Estimates for ideal, clean interfaces

ML-estimated r2SCAN+rVV10 predicts that L12 Ni3Si(100) on top of hexagonal Ti(10-11) has a work of separation of 5.4 J/m².

ML-estimated r2SCAN+rVV10 gives tetragonal AuI(001) on top of tetragonal Si3Ge(210) [diamond structure (310)] a work of separation of 0.4 J/m².